A fitted model's guesses for known or invented materials

Si(001) covered by CoZn13; ML-r2SCAN with HSE06 band edges (remark: this method failed a lab check); electron injection barrier 0.52 eV
4H-SiC(000-1) covered by PdGe; ML-r2SCAN with HSE06 band edges (remark: this method failed a lab check); electron injection barrier 1.34 eV
Si(001) covered by LaCu2; ML-r2SCAN with HSE06 band edges (remark: this method failed a lab check); electron injection barrier 0.20 eV
InGaP2(001) covered by YTe; ML-r2SCAN with HSE06 band edges (remark: this method failed a lab check); electron injection barrier 0.67 eV
CdSe(000-1) covered by ZrRu; ML-r2SCAN with HSE06 band edges (remark: this method failed a lab check); electron injection barrier 0.09 eV
GaN(000-1) covered by WGe2; ML-r2SCAN with HSE06 band edges (remark: this method failed a lab check); electron injection barrier 0.54 eV
NiAs2 on ZnO(0001); ML-r2SCAN with HSE06 band edges (remark: this method failed a lab check); electron injection barrier -0.11 eV
Be4B on c-BN(110); ML-r2SCAN with HSE06 band edges (remark: this method failed a lab check); electron injection barrier 2.55 eV
Si(111) covered by TiH2, with S segregated at the interface; ML-r2SCAN with HSE06 band edges (remark: this method failed a lab check); electron injection barrier 0.30 eV
GaAs(110) covered by Pt3In; ML-r2SCAN with HSE06 band edges (remark: this method failed a lab check); electron injection barrier 0.71 eV
Zr3Ir on α-Ga2O3(11-20); ML-r2SCAN with HSE06 band edges (remark: this method failed a lab check); electron injection barrier 0.27 eV
c-BN(110) covered by TiRu; ML-r2SCAN with HSE06 band edges (remark: this method failed a lab check); electron injection barrier 3.06 eV
AlAs(110) covered by ZrVSi; ML-r2SCAN with HSE06 band edges (remark: this method failed a lab check); electron injection barrier 0.71 eV
TaIr on Ga2AsSb(110); ML-r2SCAN with HSE06 band edges (remark: this method failed a lab check); electron injection barrier 0.07 eV
AlGaN2(0001) covered by CoAl; ML-r2SCAN with HSE06 band edges (remark: this method failed a lab check); electron injection barrier 1.66 eV
ErS on InAlAs2(001); ML-r2SCAN with HSE06 band edges (remark: this method failed a lab check; 4f levels left out); electron injection barrier 0.61 eV